Neural-network predictions for possibly hypothetical materials (not calculations)

Q: What does ML-r2SCAN+rVV10 give for tetragonal ZrSiSe(001) on Chevrel-phase Mo3Te4(10-11) (remark: this method failed a lab check)?
A: The ideal work of separation is 0.3 J m⁻².

Task: estimate the ML-HSE06 result for Ca2ZnO3 (C2/c).
Answer: electronic contribution to the dielectric constant 3.5